Estimates, from a fitted model

For each compound: ML-estimated thermal conductivity [W/mK]; ML-estimated Debye temperature [kelvins]
HfMgNi, 14.7 270
Ca3SnS, 1.39 330
Cd2Sb2S7, 0.96 210
Bi1.97Sb0.03Te3, 1.45 160
Ca1.008Mg0.984Fe0.005Co0.0003Mn0.0027C2O6, 5.7 580
AgBSeO, 1.33 190
Hg0.89Sn0.11S, 0.56 150
MnISe3, 1.21 160
CrI, 1.75 150
tellurium(IV) bromide, 0.54 110
Zn0.32Cd0.68S, 5.6 250
Sc3TeN2 [P63/mmc], 16.5 470
NbNiS, 5.2 350
NiI, 13.2 160
Ba3GaSb3, 0.86 180
Sc0.32Gd1.68Si2O7, 2.67 490
SmTlSe2 [R-3m], 1.06 180
Cs2NaInP2, 0.88 190
Ca3La2Sc4O12, 2.76 550
MgSnSb2 [I-42d], 3.96 220
Mg3Si, 24.3 440
Y3MnAlS7, 1.31 330
NdAuSb2, 18.7 210
Sr0.82Nd0.001F2.18, 2.10 340
Be3In2Ge3P8, 18.5 450
NI3, 1.11 100
Na2ZnO2, 4.48 420
NaSbSeO, 1.25 200
Sr3BSb3, 1.42 200
CeIr2O6, 10.3 360
Te2BiSbO, 0.79 160
silicon(II) sulfide, 10.3 330